Surrogate-model predictions for known or invented materials (not first-principles results).

| crystal | theory | remark | threshold shift [V] |
|---|---|---|---|
| amorphous SiO$_2$/HfO$_2$ interface modified by an oxide layer of 75 at.% La and 25 at.% Pa on a cation basis | ML-r²SCAN | a learned potential made the glass; this method failed a lab check; the HfO2 is largely crystalline | -0.47 |
| amorphous SiO$_2$/HfO$_2$ interface modified by an oxide layer of 75 at.% U and 25 at.% Nb on a cation basis | ML-r²SCAN | a learned potential made the glass; this method failed a lab check; the HfO2 is largely crystalline | -0.25 |
| amorphous SiO$_2$/HfO$_2$ interface modified by an oxide layer of 75 at.% V and 25 at.% Mo on a cation basis | ML-r²SCAN | a learned potential made the glass; this method failed a lab check; the HfO2 is largely crystalline | -0.24 |
| amorphous SiO2/HfO2 with an oxide layer of 50% P and 50% Ga | ML-r²SCAN | a learned potential made the glass; this method failed a lab check; the HfO2 is largely crystalline | -0.17 |
| amorphous SiO$_2$/HfO$_2$ interface modified by an oxide layer of 75 at.% Ce and 25 at.% Ag on a cation basis | ML-r²SCAN | a learned potential made the glass; this method failed a lab check; the HfO2 is largely crystalline | -0.57 |
| amorphous SiO$_2$/HfO$_2$ interface modified by an oxide layer of 75 at.% Ge and 25 at.% Ti on a cation basis | ML-r²SCAN | a learned potential made the glass; this method failed a lab check; the HfO2 is largely crystalline | -0.07 |
| amorphous SiO$_2$/HfO$_2$ interface modified by an oxide layer of 50 at.% Ge and 50 at.% Tb on a cation basis | ML-r²SCAN | a learned potential made the glass; this method failed a lab check; the HfO2 is largely crystalline | -0.21 |
| amorphous SiO2/HfO2 with an oxide layer of 75% B and 25% Be | ML-r²SCAN | a learned potential made the glass; this method failed a lab check; the HfO2 is largely crystalline | -0.05 |
| amorphous SiO$_2$/HfO$_2$ interface modified by an oxide layer of 75 at.% Tb and 25 at.% Ta on a cation basis | ML-r²SCAN | a learned potential made the glass; this method failed a lab check; the HfO2 is largely crystalline | -0.29 |
| amorphous SiO$_2$/HfO$_2$ gate stack with 10.9×10¹⁴ cations/cm² in its 50% Tc–50% Y oxide dipole layer | ML-r²SCAN | a learned potential made the glass; this method failed a lab check; the HfO2 is largely crystalline | -0.30 |
| amorphous SiO$_2$/HfO$_2$ interface modified by an oxide layer of 50 at.% Ag and 50 at.% Ge on a cation basis | ML-r²SCAN | a learned potential made the glass; this method failed a lab check; the HfO2 is largely crystalline | -0.71 |
| amorphous SiO2/HfO2 with an oxide layer of P, at 3.6×10¹⁴ cations/cm² | ML-r²SCAN | a learned potential made the glass; this method failed a lab check; the HfO2 is largely crystalline | -0.48 |
| amorphous SiO$_2$/HfO$_2$ interface modified by an oxide layer of 50 at.% Sn and 50 at.% Te on a cation basis | ML-r²SCAN | a learned potential made the glass; this method failed a lab check; the HfO2 is largely crystalline | -0.41 |
| amorphous SiO2/HfO2 with an oxide layer of 75% Hf and 25% V | ML-r²SCAN | a learned potential made the glass; this method failed a lab check; the HfO2 is largely crystalline | -0.17 |
| amorphous SiO$_2$/HfO$_2$ interface modified by an oxide layer of 75 at.% P and 25 at.% Ca on a cation basis | ML-r²SCAN | a learned potential made the glass; this method failed a lab check; the HfO2 is largely crystalline | -0.55 |
| amorphous SiO$_2$/HfO$_2$ interface modified by an oxide layer of 75 at.% La and 25 at.% Nd on a cation basis | ML-r²SCAN | a learned potential made the glass; this method failed a lab check; the HfO2 is largely crystalline | -0.63 |